Values estimated by a neural network for real and hypothetical materials:

Compound  Symmetry  Functional  Formation energy [eV per atom]
Zn11CuS12O48  No. 1  ML-DFT (r2SCAN)  -1.48